crystal	method	remark	Young's modulus [GPa]
amorphous Al84Te16 oxide	ML-r²SCAN+rVV10	a learned potential made the glass	133
amorphous 37Ga2O3–38.4SnO2–24.7ZnO (mol%)	ML-r²SCAN+rVV10	a learned potential made the glass	120
a-Sn0.58Y0.31Nb0.11O1.453N0.298	ML-r²SCAN+rVV10	a learned potential made the glass	113
a-Ge53Si17Te30	ML-r²SCAN+rVV10	a learned potential made the glass	50.6